Estimated by a model fitted to DFT

ML-predicted r²SCAN+rVV10 run on film of Ti(10-10) on PdGe(101) finished: W_sep = 3.8 J m⁻²
ML-predicted r²SCAN+rVV10 run on film of AgScSe2(0001) on WSe2(0001) finished: W_sep = 0.6 J m⁻²
ML-predicted r²SCAN+rVV10 run on film of Sr2Ru3O10(100) on ScAl3C3(0001) (remark: this method failed a lab check: work of separation) finished: W_sep = 3.42 J m⁻²
ML-predicted r²SCAN+rVV10 run on film of TaSi2(0001) on TbMg(110) finished: W_sep = 2.74 J m⁻²
ML-predicted r²SCAN+rVV10 run on RuAl(110) in contact with V-terminated V3Si(001) (A15 type) (remark: this method has passed no lab check, and failed one on pairs that react) finished: W_sep = 4.21 J m⁻²
ML-predicted r²SCAN+rVV10 run on Fm-3m HoTe(100) on R-3m Ca2PI(0001) (remark: this method failed a lab check: work of separation) finished: W_sep = 0.31 J m⁻²
ML-predicted r²SCAN+rVV10 run on film of Rb2S(111) on GaS(0001) finished: W_sep = 0.21 J m⁻²
ML-predicted r²SCAN+rVV10 run on film of cubic C(111) on YBO3(100) finished: W_sep = 1.1 J m⁻²
ML-predicted r²SCAN+rVV10 run on Fd-3m ZnRh2O4(110) on F-43m AlSb(110) finished: W_sep = 2.56 J m⁻²
ML-predicted r²SCAN+rVV10 run on Cmce P(010) on I4/mmm Ca4Sb2O(001) finished: W_sep = 0.49 J m⁻²
ML-predicted r²SCAN+rVV10 run on film of YB12(111) on SrMg2N2(0001) (remark: this method failed a lab check: work of separation) finished: W_sep = 1.95 J m⁻²
ML-predicted r²SCAN+rVV10 run on Rh(111) in contact with Ga2O3(11−20) (corundum structure) (remark: this method failed a lab check: a work of adhesion's change between two substrates) finished: W_sep = 1.75 J m⁻²
ML-predicted r²SCAN+rVV10 run on film of Xe(111) on GeSb2Te4(0001) finished: W_sep = 0.19 J m⁻²
ML-predicted r²SCAN+rVV10 run on film of SrHCl(001) on InGaO3(11-20) finished: W_sep = 0.81 J m⁻²
ML-predicted r²SCAN+rVV10 run on Pm-3m NdHg(110) on P-3m1 Ag2F(10-10) finished: W_sep = 2.64 J m⁻²
ML-predicted r²SCAN+rVV10 run on film of Cu3Au(111) on B6O(10-11) (remark: this method failed a lab check: work of separation) finished: W_sep = 2.84 J m⁻²
ML-predicted r²SCAN+rVV10 run on film of Pt(111) on cubic ZnS(100) (remark: this method failed a lab check: work of separation) finished: W_sep = 2.26 J m⁻²
ML-predicted r²SCAN+rVV10 run on film of Nb2AlC(0001) on rhombohedral InSe(0001) (remark: this method failed a lab check: work of separation) finished: W_sep = 2.23 J m⁻²
ML-predicted r²SCAN+rVV10 run on film of cubic HfO2(110) on ferroelectric orthorhombic ZrO2(100) finished: W_sep = 1.66 J m⁻²
ML-predicted r²SCAN+rVV10 run on Pd(111) on SiC(11−20) (4H structure) (remark: this method failed its lab check) finished: W_sep = 3.76 J m⁻²
ML-predicted r²SCAN+rVV10 run on film of NiSb2(010) on SrAg5(11-21) finished: W_sep = 1.48 J m⁻²
ML-predicted r²SCAN+rVV10 run on film of Fe3Si(100) on TiB2(10-12) finished: W_sep = 5.27 J m⁻²
ML-predicted r²SCAN+rVV10 run on CuAu(101) in contact with VB(101) (CrB type) (remark: this method has passed no lab check, and failed one on pairs that react) finished: W_sep = 3.13 J m⁻²
ML-predicted r²SCAN+rVV10 run on film of monoclinic MoO2(100) on Pa(101) finished: W_sep = 4.19 J m⁻²